Estimates, from a fitted model

For each compound: ML-estimated band gap [eV]; ML-estimated melting temperature T_m [kelvin]
Tl2SnSb2S6 1.55, 799
Ti4MnCu3CO13 1.82, 1418
Ti0.27Zr0.73SnSe3 0.84, 1189
Tl0.2Rb1.8Sn2Hg3S8 2.39, 896
K2Rb2NdIn3S8 3.00, 1199
CaLiAs [Pnma, #62] 1.78, 1586
AgNiGa2S3.2Se0.8 1.82, 1206
Sr2InOsSe6 0.88, 1243
SnZnCuAgS4 [I-4] 1.57, 1216
Ca4ZrRu3Sb4Se18 0.80, 1167
CaMg1.7Zn0.3N2 2.93, 1618
Ba3Gd6Lu6Ta2O26 4.78, 2376
MoSbS9O 1.81, 592
SrZnCuS3 [P-1] 2.01, 1308
Ba6K3CoN6 0.61, 1041
Se0.95Ba0.05 1.69, 569